Estimates, from a fitted model

Each compound, then its ML-estimated fundamental band gap [eV]
As3.96O0.04S10 2.44
Bi1.78Y0.22GdO4F 2.92
Al6Te10Pb 1.69
TlCuPS3 2.17
ZnCu2P2S6 2.51
Rb(SbO2)2 3.11
BeZn3S3.95Te0.05 4.00
neodymium lead sulfide Nd2PbS5 1.58